{"compound": "thiospinel NiCo2S4", "system": "(111) surface plane", "method": "ML-r2SCAN", "electron work function [eV]": 5.15}
{"compound": "(TeO2)0.402(ZrO2)0.279(La2O3)0.117(PbO)0.201 glass", "method": "ML-r2SCAN", "remark": "a learned potential made the glass", "εs": 19.0}
{"compound": "Ca2V3Pb3O11", "space_group": "No. 1", "system": "Vac(Pb) migration, ion charge: -1, path: the easiest", "method": "ML-HSE06 on a learned potential's paths", "barrier height for migration [eV]": 1.51}
{"compound": "MnZn3Pd2F12", "space_group": "No. 109", "method": "ML-r2SCAN+U and HSE06", "static relative permittivity": 6.6}
{"compound": "Li2CaSiO4", "space_group": "Pmn21", "system": "Cl on O's site", "method": "ML-r2SCAN with HSE06 band edges", "remark": "further charges may be stable", "acceptor level (-/0) above Ev [eV]": 5.62}
{"compound": "Pt", "space_group": "No. 225", "system": "single aluminum impurity atom", "method": "ML-r2SCAN", "solution energy E_sol (elemental solute reference) [eV]": -2.96}
{"compound": "amorphous Lu0.6Zr0.4O1.7 on top of GaN", "method": "ML-r2SCAN with hybrid band edges", "remark": "a learned potential made the glass; this method failed a lab check", "electron barrier from GaN into Lu0.6Zr0.4O1.7 [eV]": 1.53}
{"compound": "BaV2O5(SeO3)", "space_group": "No. 62", "method": "ML-r2SCAN and HSE06", "static relative permittivity": 12.9}
{"compound": "Cr3Fe21Si8", "space_group": "No. 166", "method": "ML-r2SCAN", "formation energy [eV/atom]": -0.15}
{"compound": "TlInF6", "space_group": "No. 148", "method": "ML-r2SCAN+U", "G-modulus [GPa]": 20.4}
{"compound": "Si0.49Al0.38La0.13O0.984N0.507 glass", "method": "an ML model of a learned potential", "density [g/cc]": 3.42}
{"compound": "Y11U6CrW6O48", "space_group": "Pc", "method": "ML-r2SCAN and HSE06", "static relative permittivity": 21.2}
{"compound": "Al3SbTe3", "space_group": "C2221", "system": "Te vacancy", "method": "ML-r2SCAN+rVV10 with HSE06 band edges", "remark": "further charges may be stable", "acceptor level (-/0) above Ev [eV]": 1.21}
{"compound": "KSbMnSe3", "space_group": "No. 63", "method": "ML-r2SCAN+rVV10", "estimated bandgap energy [eV]": 0.94}
{"compound": "rhombohedral KLaTe2(10-14)/tetragonal CdSnP2(100) stack", "method": "ML-r2SCAN+rVV10 with HSE06 band edges", "hole barrier from KLaTe2 into CdSnP2 [eV]": -0.19}
{"compound": "CoSn2 on Ge(111)", "method": "ML-r2SCAN", "interfacial energy γ [J/m^2]": 0.59}
{"compound": "Ba0.5Pb0.5HfO3/SrSnO3, coherently strained to (001)-oriented BaTiO3", "method": "an ML model of a dielectric-dependent hybrid + spin-orbit coupling", "remark": "this method failed a lab check", "electron barrier from Ba0.5Pb0.5HfO3 into SrSnO3 [eV]": -0.65}
{"compound": "BaFe2S4", "space_group": "Fddd", "system": "(012) surface", "method": "ML-r2SCAN+rVV10", "surface formation energy [J/m^2]": 0.56}
{"compound": "Ge0.57Al0.29Sr0.14O1.401N0.209 glass", "method": "ML-r2SCAN", "remark": "a learned potential made the glass", "ΔEf [eV/atom]": -2.32}
{"compound": "Fm-3m Pd(100) on P63/mmc BN(0001)", "method": "ML-r2SCAN+rVV10 with HSE06 band edges", "remark": "this method failed a lab check", "n-type barrier height [eV]": 2.84}
{"compound": "Ba5Nb2O10", "space_group": "C2", "method": "ML-r2SCAN+rVV10", "K0 [GPa]": 85}
{"compound": "(Al2O3)0.55(SrO)0.45 glass", "method": "ML-r2SCAN+rVV10", "remark": "a learned potential made the glass", "density [g/cc]": 3.47}
{"compound": "Si2Ni3B4Pt6", "space_group": "P-4m2", "method": "ML-r2SCAN", "K0 [GPa]": 233}
{"compound": "RuS2", "space_group": "Pbca", "method": "ML-r2SCAN", "ion-clamped dielectric constant": 14.7}